Machine-learning estimates for materials that may not exist:

| compound | method | remark | effective work function [eV] |
|---|---|---|---|
| ZrTa–HfO₂ interface | ML-DFT (r2SCAN) | a learned potential made the glass; this method failed a lab check | 3.5 |
| crystalline Pt₃Nb–Al₂O₃ interface, interfacial oxygen 7 nm⁻² | ML-DFT (r2SCAN) | a learned potential made the glass; this method failed a lab check | 6.0 |
| largely disordered Cd₃Al–ZrO₂ interface | ML-DFT (r2SCAN) | a learned potential made the glass; this method failed a lab check | 3.7 |
| crystalline TaTi–Al₂O₃ interface | ML-DFT (r2SCAN) | a learned potential made the glass; this method failed a lab check | 3.8 |
| CdW–HfO₂ interface | ML-DFT (r2SCAN) | a learned potential made the glass; this method failed a lab check | 3.8 |
| Fe3Lu on amorphous Al2O3 | ML-DFT (r2SCAN) | a learned potential made the glass; this method failed a lab check | 3.6 |
| crystalline Nb3TaN4 on amorphous HfO2 | ML-DFT (r2SCAN) | a learned potential made the glass; this method failed a lab check | 4.0 |
| crystalline TiSiC₂–ZrO₂ interface | ML-DFT (r2SCAN) | a learned potential made the glass; this method failed a lab check | 4.0 |
| Ru3Os on amorphous SiO2 | ML-DFT (r2SCAN) | a learned potential made the glass; this method failed a lab check | 4.4 |
| AlSn–Al₂O₃ interface | ML-DFT (r2SCAN) | a learned potential made the glass; this method failed a lab check | 3.9 |
| crystalline TiV on amorphous HfO2 | ML-DFT (r2SCAN) | a learned potential made the glass; this method failed a lab check | 3.6 |
| crystalline GaTi–HfO₂ interface, interfacial oxygen 2 nm⁻² | ML-DFT (r2SCAN) | a learned potential made the glass; this method failed a lab check | 3.9 |
| crystalline MoZrN₂–HfO₂ interface, interfacial oxygen 7 nm⁻² | ML-DFT (r2SCAN) | a learned potential made the glass; this method failed a lab check | 4.8 |
| MoSi₃–HfSiO₄ interface | ML-DFT (r2SCAN) | a learned potential made the glass; this method failed a lab check | 4.4 |
| largely disordered Mo₃La–ZrO₂ interface | ML-DFT (r2SCAN) | a learned potential made the glass; this method failed a lab check | 3.6 |
| Ir₃Mg–HfSiO₄ interface | ML-DFT (r2SCAN) | a learned potential made the glass; this method failed a lab check | 4.1 |